formula  space group  functional  reflectance (550 nm) [%]
Sc2MgFe3Ga2  P3m1  ML-r2SCAN  50.6
Sc4Zn3Pd  P4/mmm  ML-r2SCAN  45.4
Sr2Ge2Sn  Immm  ML-r2SCAN  47.2
La2ZnCu2Si  Cm  ML-r2SCAN  52.0
Na2Sc6Ti3N10  P2/m  ML-r2SCAN  27.0
Mg8Zn15Cu3Ni5Au  P3m1  ML-r2SCAN  62.0
HfAl8Ru2Rh2  F-43m  ML-r2SCAN  50.8
Pd5Ge  C2/m  ML-r2SCAN  61.0
Sc4RuAu3  P4/mmm  ML-r2SCAN  40.3
Ba6Sn2NS  Fm-3m  ML-r2SCAN+rVV10  35.8
TiRhPtMg  I-4m2  ML-r2SCAN  52.4
Ca3NiSn3PtRh  Pmmm  ML-r2SCAN  49.3
RaAu2Sb  P4/mmm  ML-r2SCAN+rVV10  43.8
CrMnRu2  P4/mmm  ML-r2SCAN  63.0
Hf2TiC3  P-3m1  ML-r2SCAN  43.3
CaSrRh2In4  Amm2  ML-r2SCAN  47.9